Output of a DFT surrogate for possibly hypothetical materials

K2Ag2ZrSe4 [C222]
functional: ML-r²SCAN+rVV10 shifted to the HSE06 gap
index of refraction at 589 nm: 2.5

Ca6AsP2N [P21/c]
functional: ML-r²SCAN+rVV10 shifted to the HSE06 gap
index of refraction at 589 nm: 3.1

Sr5La3Y2As5O5 [P-1]
functional: ML-r²SCAN+rVV10 shifted to the HSE06 gap
index of refraction at 589 nm: 3.2

Si9H6OS [Pc]
functional: ML-r²SCAN+rVV10 shifted to the HSE06 gap
index of refraction at 589 nm: 2.7

Cs2In2GaP4S15 [C2]
functional: ML-r²SCAN+rVV10 shifted to the HSE06 gap
index of refraction at 589 nm: 2.3

ordered Sr0.5Ca0.5Se [R-3m]
functional: ML-r²SCAN+rVV10 shifted to the HSE06 gap
index of refraction at 589 nm: 2.3

KCoP3O9 [P-6c2]
functional: ML-r²SCAN+U shifted to the HSE06 gap
index of refraction at 589 nm: 1.6

Zn2SbPO7 [Cm]
functional: ML-r²SCAN shifted to the HSE06 gap
index of refraction at 589 nm: 1.8

Sr4ReN5 [I4]
functional: ML-r²SCAN shifted to the HSE06 gap
index of refraction at 589 nm: 2.8

K2SnSe6O21 [P-3]
functional: ML-r²SCAN shifted to the HSE06 gap
index of refraction at 589 nm: 1.7

Cs2NaAlBi2 [Ibam]
functional: ML-r²SCAN+rVV10 shifted to the HSE06 gap
index of refraction at 589 nm: 3.7

NpHI6 [C2/m]
functional: ML-r²SCAN+rVV10 shifted to the HSE06 gap
index of refraction at 589 nm: 2.2

RbCu2PSe4 [P3121]
functional: ML-r²SCAN shifted to the HSE06 gap
index of refraction at 589 nm: 3.0

Sm2SiO4S [Pbcm]
functional: ML-r²SCAN shifted to the HSE06 gap
index of refraction at 589 nm: 2.1

Rb6Mg6Pb3Se20 [Fdd2]
functional: ML-r²SCAN+rVV10 shifted to the HSE06 gap
index of refraction at 589 nm: 2.9

LaNbRh2Bi2 [Pmn21]
functional: ML-r²SCAN shifted to the HSE06 gap
index of refraction at 589 nm: 5.7

yttrium gallium garnet (Y3Ga5O12) [P-1]
functional: ML-r²SCAN shifted to the HSE06 gap
index of refraction at 589 nm: 1.9

Tl2WBr4Cl2 [C2/m]
functional: ML-r²SCAN+U+rVV10 shifted to the HSE06 gap
index of refraction at 589 nm: 2.4

Sr3GeSe4 [Pmn21]
functional: ML-r²SCAN+rVV10 shifted to the HSE06 gap
index of refraction at 589 nm: 2.6

Th4NbO10 [I4/m]
functional: ML-r²SCAN shifted to the HSE06 gap
index of refraction at 589 nm: 2.2

RbTa3O8 [P-3]
functional: ML-r²SCAN shifted to the HSE06 gap
index of refraction at 589 nm: 2.0

CdGaF5·7H2O [P-1]
functional: ML-r²SCAN+rVV10 shifted to the HSE06 gap
index of refraction at 589 nm: 1.5

TlCl2 [Pnna]
functional: ML-r²SCAN+rVV10 shifted to the HSE06 gap
index of refraction at 589 nm: 2.0

Ba2Na13I17 [P42/mmc]
functional: ML-r²SCAN+rVV10 shifted to the HSE06 gap
index of refraction at 589 nm: 1.9